Compound	Symmetry	Case	Method	Remark	(0/-) CTL above the VBM [eV]
ordered Ge₀.₄₃₇₅Si₀.₅₆₂₅	Pm, No. 6	Sb_Ge defect	ML-DFT-HSE06	further charges may be stable	1.19
Zr₅H₅AgClN₃O₃	P2₁2₁2, No. 18	Vac_N defect	ML-r2SCAN+rVV10 with HSE06 band edges	further charges may be stable	2.59
InAl2As3	Immm	Mg on Al's site	ML-r2SCAN with HSE06 band edges	further charges may be stable	0.00
SnO₂	P3₂21, No. 154	Al_Sn defect	ML-DFT-HSE06	further charges may be stable	1.34
AgBO₂	R3̄m, No. 166	N_O defect	ML-r2SCAN with HSE06 band edges	further charges may be stable	1.65
BaHgSe₂	Pmc2₁, No. 26	Na_Ba defect	ML-r2SCAN+rVV10 with HSE06 band edges	further charges may be stable	0.19
TaON	P2₁/c, No. 14	N_O defect	ML-DD-RSH-CAM	further charges may be stable	1.08
clinobarylite (BaBe₂Si₂O₇)	-	Te_O defect	ML-DD-RSH-CAM	further charges may be stable	7.67
YOF	P4/nmm, No. 129	Vac_F defect	ML-r2SCAN with HSE06 band edges	further charges may be stable	5.44
Y₃AsO₆	P1̄, No. 2	Vac_As defect	ML-r2SCAN with HSE06 band edges	further charges may be stable	1.45
YScSe₃	P6₃cm, No. 185	Sc-site vanadium	ML-DFT-HSE06	further charges may be stable	0.80
ordered Hf₀.₈₇₅Zr₀.₁₂₅O₂	P1, No. 1	N_O defect	ML-DFT-HSE06	further charges may be stable	1.92
Ba₃Te₂O₉	P6₃/mmc, No. 194	N_Te defect	ML-DD-RSH-CAM	further charges may be stable	3.15
Ag3VS4	P-43m	V on Ag's site	ML-DFT-HSE06	further charges may be stable	1.62
BaLa₂CoO₅	I4/mcm, No. 140	C_O defect	ML-r2SCAN with HSE06 band edges	further charges may be stable	2.19
In₂UI₄Cl₂	C2/m, No. 12	I_Cl defect	ML-r2SCAN+rVV10 with HSE06 band edges	further charges may be stable	2.12